Estimated by a model fitted to DFT

- crystalline InGaZnO4, with Ga and Zn ordered in rows, vacancy of Ga next to interstitial Fe: ML-HSE06 E_B (neutral) 5.8 eV
- zinc-blende BAs, Te on As's site next to interstitial H: ML-predicted HSE06 neutral complex dissociation energy 1.77 eV